Surrogate-model predictions

MnAs(10-10)/V3Sb(100) interface by ML-estimated r2SCAN+rVV10 → work of separation 2.73 J/m²
Hf5Si3(0001)/NiGe(101) interface by ML-estimated r2SCAN+rVV10 → work of separation 3.72 J/m²
ZrIr3(100)/BaSi2O5(100) interface by ML-estimated r2SCAN+rVV10 (remark: this method failed a lab check: work of separation) → work of separation 0.65 J/m²
R-3m CuRhO2(01-12) on P-4m2 HgCdTe2(100) [zincblende (110)] by ML-estimated r2SCAN+rVV10 → work of separation 0.84 J/m²
Nb2AlC(0001)/V(111) interface by ML-estimated r2SCAN+rVV10 → work of separation 4.49 J/m²
NaCl(110)/tetragonal ZrO2(100) interface by ML-estimated r2SCAN+rVV10 → work of separation 0.55 J/m²
Sc(0001) on SrMoO4(001) (scheelite structure) by ML-estimated r2SCAN+rVV10 (remark: this method failed a lab check: a work of adhesion's change between two substrates) → work of separation 2.73 J/m²
Mo(110) coating on ZnF2(100) by ML-estimated r2SCAN+rVV10 (remark: this method has passed no lab check, and failed one on pairs that react) → work of separation 1.66 J/m²
Y2C3(110)/RuAl(110) interface by ML-estimated r2SCAN+rVV10 → work of separation 2.81 J/m²
Cu3Au(111) coating on TiO2-terminated SrTiO3(001) by ML-estimated r2SCAN+rVV10 (remark: this method failed a lab check: a work of adhesion's change between two substrates) → work of separation 1.11 J/m²
NaCl(110)/Cu3VS4(110) interface by ML-estimated r2SCAN+rVV10 → work of separation 0.68 J/m²
PtP2(110)/CsPbCl3(110) interface by ML-estimated r2SCAN+rVV10 → work of separation 0.64 J/m²
Yb(100)/AgScSe2(10-10) interface by ML-estimated r2SCAN+rVV10 (remark: this method failed a lab check: work of separation) → work of separation 1.91 J/m²
Im-3m Ir3Ge7(110) on P63/mmc AgAlO2(10-10) by ML-estimated r2SCAN+rVV10 (remark: this method failed a lab check: work of separation) → work of separation 1.17 J/m²
Pd(111) coating on TaC(110) by ML-estimated r2SCAN+rVV10 (remark: this method has passed no lab check, and failed one on pairs that react) → work of separation 4.47 J/m²
DyNiSb(100)/AgBr(100) interface by ML-estimated r2SCAN+rVV10 → work of separation 1.29 J/m²
Pb(111) coating on ZnTiO3(10−14) by ML-estimated r2SCAN+rVV10 (remark: this method failed a lab check: a work of adhesion's change between two substrates) → work of separation 0.53 J/m²
LaCd(100)/Ni(100) interface by ML-estimated r2SCAN+rVV10 → work of separation 3.65 J/m²
Bi2Te3(0001)/BaMg2Bi2(0001) interface by ML-estimated r2SCAN+rVV10 → work of separation 0.36 J/m²
BaAgSb(10-10)/Sb2Se3(100) interface by ML-estimated r2SCAN+rVV10 → work of separation 0.69 J/m²
Ru2Si(100)/hexagonal MoS2(0001) interface by ML-estimated r2SCAN+rVV10 (remark: this method failed a lab check: work of separation) → work of separation 1.66 J/m²
Fm-3m ThN(100) on I4/m Ta4N5(100) by ML-estimated r2SCAN+rVV10 → work of separation 2.9 J/m²
SrHBr(001)/LiO(10-12) interface by ML-estimated r2SCAN+rVV10 → work of separation 0.57 J/m²
F-43m ErAuSn(110) on P42/mnm SnO2(110) by ML-estimated r2SCAN+rVV10 → work of separation 2.24 J/m²